Estimates, from a fitted model

ML-estimated fundamental gap [electron-volts]
Cd0.88Mg0.12Se: 2.01
CsCl0.9I0.1: 7.40
MnB2(SN)2: 2.64
Ba2NdTaO6 (barium neodymium tantalum oxide): 4.36
Ba3Mg0.99Pb0.01Si2O8: 6.39
As2SrS4: 2.32
Sr2As1.53Sb0.47S5: 1.95
Tb2O2.9Cl0.1: 4.97
NaInS1.03Se0.97: 2.63
KNaSe0.85O0.15: 2.62
NaTi0.75Sc0.25O2 (sodium titanium scandium oxide): 1.66
CsLiCuS2 (cesium lithium copper sulfide): 1.82
Mg0.9Mn0.1Cr2O4 (magnesium manganese chromium oxide): 2.99
K2GaInS4 (potassium gallium indium sulfide): 3.26
In0.96Sb1.04Te0.06: 0.35
GdRuS4 (gadolinium ruthenium sulfide): 1.23
RbYLa4ZnSe9: 2.11
Fe5InO8 (iron indium oxide): 1.50
cubic In0.06Si0.94Te (Fm-3m, no. 225): 0.90
LuV2BiO8: 2.59
Be0.5Cd0.5Ag2SiSe4: 2.27
O0.6S0.4: 3.53
orthorhombic LaSrClO2 (Cmcm, no. 63): 5.20
CaNa2GeO4: 4.75